* a-Si₀.₄₆Y₀.₃₂Sr₀.₂₂O₁.₂N₀.₂₈: ML-r²SCAN (remark: a learned potential made the glass) predicted gap with tail states 3.5 eV
* NiB on Si(111): ML-r²SCAN interface energy 0.4 J/m²
* a-Si₄₁S₄₀Se₁₂Ge₇: ML-r²SCAN+rVV10 (remark: a learned potential made the glass) density 2.5 g/cm³
* Fr2PdF6 (Fm-3m): ML-HSE electronic permittivity 2.3
* Pm-3m ScPt(110) on Cmce BaB2Se6(001): ML-r²SCAN+rVV10 with HSE06 band edges (remark: this method failed a lab check) electron barrier 1.0 eV
* Ca₂ZnGa (P2₁/m, no. 11): ML-r²SCAN shear modulus 21 GPa
* crystalline TiW on amorphous Al2O3: ML-r²SCAN (remark: a learned potential made the glass) unrelaxed work of separation 3.6 J/m²
* Zr₃Au/Cd₂SeTe (001) Schottky junction: ML-r²SCAN with HSE06 band edges (remark: this method failed a lab check) electron barrier -0.1 eV
* Zn3CaFe8O16 (R-3): ML-r²SCAN+U, with HSE06's ε∞ static permittivity 17
* a-Ga₂O₃-In₂O₃-ZnO (33 mol% In₂O₃ and 11.3 mol% ZnO, balance Ga₂O₃): ML-r²SCAN+rVV10 (remark: a learned potential made the glass) Young's modulus 112 GPa
* Ba (110)/Sc₂O₃ (110) interface: ML-r²SCAN+rVV10 (remark: this method failed a lab check) work of separation 0.9 J/m²
* TiAl (101)/LaScO₃ (010) interface: ML-r²SCAN+rVV10 with HSE06 band edges electron barrier 2.1 eV
* In₀.₈₇₅Ga₀.₁₂₅As₀.₂₅P₀.₇₅/In₀.₉₃₇₅Ga₀.₀₆₂₅As₀.₃₁₂₅P₀.₆₈₇₅ heterostructure grown on InP(001): ML-HSE06 + spin-orbit coupling (remark: this method failed a lab check) electron barrier from the first layer into the second 0.0 eV
* Y₃Rh₂Zn₃ (P6̄2m, no. 189): ML-r²SCAN shear modulus 27 GPa
* Te₁₆H₁₄ClLaO₄ (P1̄, no. 2): ML-r²SCAN+rVV10 mean electron mass 0.7 m_e
* MnGePd₂ (P4/mmm, no. 123): ML-r²SCAN predicted band gap 0.0 eV
* CuTiTeO5 (P212121), (010) surface: ML-r²SCAN+D4 ionization energy 6.6 eV
* Zr₂Ti₂₁Sn₇N₈ (Cmcm, no. 63): ML-r²SCAN, quasi-harmonic to first order mean linear thermal expansion at 300 K by r2SCAN 8 10⁻⁶/K
* ordered YbScGa₀.₅Al₁.₅O₆ (P1̄, no. 2): ML-HSE (remark: without LO-TO splitting) top optical phonon 780 cm-1
* Ag (elemental silver) (P6₃/mmc, no. 194), Fe as a dilute alloying solute: ML-r²SCAN heat of solution from its element 1.2 eV
* (1 1 0)-oriented NbPtGe surface (Fdd2, no. 43): ML-RPBE adsorption energy of H by RPBE -0.4 eV
* crystalline Au₃TiN₄ gate on ZrO₂, with 4.5 interfacial O atoms per nm²: ML-r²SCAN (remark: a learned potential made the glass; this method failed a lab check) effective work function 4.8 eV
* TlBa5I4 (I4/m), (321) surface: ML-r²SCAN surface energy 0.3 J/m2
* Ga₀.₂₅Al₀.₇₅N/In₀.₃₁₂₅Al₀.₆₈₇₅N heterostructure grown on Al₀.₆₂₅Ga₀.₃₇₅N(0001): ML-HSE06 + spin-orbit coupling (remark: this method failed a lab check) hole barrier from the first layer into the second -0.6 eV
* NaSi₂N₃ (Cmc2₁, no. 36): ML-HSE electronic permittivity 3.9
* GaN with a TiSiO₄ overlayer: ML-r²SCAN with hybrid band edges (remark: a learned potential made the glass; this method failed a lab check) electron barrier 1.7 eV
* La₃Al (Cmcm, no. 63): ML-r²SCAN plasma frequency 2.5 eV
* ZnTe/ZnTe₀.₉₃₇₅Se₀.₀₆₂₅ heterostructure grown on GaSb(001): ML-HSE06 + spin-orbit coupling (remark: this method failed a lab check) electron barrier from the first layer into the second -0.1 eV
* PbZn₁₆Sn₇O₃₂ (C2/m, no. 12): ML-r²SCAN predicted band gap 1.5 eV
* In0.8125Ga0.1875As/Al0.6875Ga0.3125As0.75Sb0.25 on In0.6875Ga0.3125As(001): ML-HSE06 + spin-orbit coupling (remark: this method failed a lab check) electron barrier from the first layer into the second 1.0 eV
* VZrS₆ (Pm, no. 6): ML-rev-vdW-DF2 predicted band gap 0.0 eV
* (1 1 0)-oriented ordered Mg₀.₄Zn₀.₆CdPI₀.₄Br₀.₆ surface (I2₁2₁2₁, no. 24), from the bulk band edges: ML-HSE ionization energy 6.0 eV